Surrogate-model predictions for materials that may not exist (not calculations):

| formula | symmetry | functional | result |
|---|---|---|---|
| triclinic YAl7V24O72 | P-1 | ML-DFT (r2SCAN) | electronic permittivity 3.8 |
| triclinic Ba4Hf2SiGeO12 | P-1 | ML-DFT (r2SCAN) | electronic permittivity by r2SCAN 3.9 |
| Rb2SrPbF6 | P-1 | ML-r²SCAN+U and HSE06 | electronic permittivity 2.2 |
| triclinic strontium pyroniobate (Sr2Nb2O7) | P-1 | ML-DFT (r2SCAN) | electronic permittivity 3.3 |
| CuInZrSe3 | P21/m | ML-DFT (r2SCAN) | electronic permittivity 12 |
| monoclinic MgV2O4 | P21/m | ML-r²SCAN+U and HSE06 | electronic permittivity 4.3 |
| triclinic CsZnAs6N11O4 | P-1 | ML-DFT (r2SCAN) | electronic permittivity by r2SCAN 3.5 |
| monoclinic YIn2GaS6 | C2/c | ML-hybrid DFT (HSE06) | electronic permittivity 5.4 |